Every entry in this file is a machine-learned estimate of what the listed functional would return, not a calculated or measured result. Some random noise has been added.

For the capture energy (drop in energy on adding one neutral interstitial to the neutral cluster) for the Hf_i defect added to a vacancy with two Zn on neighbouring lattice sites in diamond cubic Si, the estimated DFT-HSE06 value is about 2.8 eV.
Turning to a complex of a substitutional Ag impurity at the Ge site and a Pd interstitial in zinc-blende SiGe (F-43m, ordered alloy phase), the estimated DFT-HSE06 association energy (neutral pair from neutral constituents, positive = bound) amounts to about 1.68 eV.
The value we adopt for the estimated DFT-HSE06 interstitial detachment energy (cost of moving the added interstitial far from the cluster, all species neutral) of the complex formed when an extra Co atom between lattice sites joins the Zn4V complex in Si-I is about 1.48 eV.
Applied to interstitial B next to interstitial Nb in zinc-blende SiGe (F-43m, an ordered alloy), estimated DFT-HSE06 gives the association energy (neutral defects, energy released on pairing) as 1.62 eV.
At the estimated DFT-HSE06 level, the pair binding energy (isolated defects minus complex) for neutral pair from neutral constituents for the Sr_Si-Ru_i associate in silicon is about 2.5 eV.
We consider Hf_{i}-Ag_{Ge} in zinc-blende Si0.5Ge0.5 (ordered mixed crystal), for which the estimated DFT-HSE06 association energy (neutral defects, positive = bound) is about 2.2 eV.
Estimated DFT-HSE06 predicts the binding energy E_b for neutral pair from neutral constituents (isolated defects minus complex) for Se on Si's site next to interstitial B in zinc-blende SiGe (F-43m, an ordered alloy) to be 0.7 eV.
[estimated DFT-HSE06] The E<sub>bind</sub> (neutral pair from neutral constituents, positive if bound) for the Te<sub>Si</sub>-C<sub>Si</sub> associate in diamond cubic Si is 0.7 eV.
For reference, the estimated DFT-HSE06 pairing energy (neutral pair from neutral constituents, energy cost of separating the pair) for the Se-Co pair (Se_Si–Co_i) in diamond cubic Si (Fd-3m) is 0.5 eV.
Within the estimated DFT-HSE06 approximation, the interstitial-to-cluster binding energy for an extra Ta atom between lattice sites attached to the dopant-decorated vacancy B3V in α-germanium (remark: all defects neutral) takes the value 5.4 eV.
The association energy (neutral defects, positive = bound) for the complex formed by a Na interstitial and substitutional W in Si, according to estimated DFT-HSE06, is 1.22 eV.
Within estimated DFT-HSE06, the cumulative binding energy for a cluster of one Ge and one Te substituted next to a vacancy in silicon (Si) (remark: all defects neutral) comes to 3.4 eV.
Evaluating the binding energy of the complex for neutral pair from neutral constituents (positive = bound) for the Be_Si-Al_Si associate in Si-I with estimated DFT-HSE06 gives 0.7 eV.
Here the binding energy (positive if they attract) (between neutral defects) for P(Si)-Mg(Si) in diamond cubic Si is given by estimated DFT-HSE06 as about 2.30 eV.
Using estimated DFT-HSE06, we find that the binding energy of the complex for neutral defects (positive = bound) for the Oᵢ-B_{Ge} associate in zinc-blende GeSi (ordered alloy) is 0.90 eV.
With estimated DFT-HSE06, the overall binding energy for the vacancy-dopant cluster PSi3V in germanium (Ge) (remark: all defects neutral) is 1.22 eV.
Result for the defect in diamond cubic Si made by adding interstitial Ru to a vacant site bordered by four Zn in substitutional positions (remark: all defects neutral), estimated DFT-HSE06 level, interstitial trapping energy: about 2.73 eV.
